Predictions of a model fitted to DFT for possibly hypothetical materials (not calculations)

Formula	Method	Remark	Unrelaxed work of separation [J/m²]
crystalline Ir<sub>3</sub>Mg/ZrO<sub>2</sub>	ML-DFT-r2SCAN	a learned potential made the glass	2.76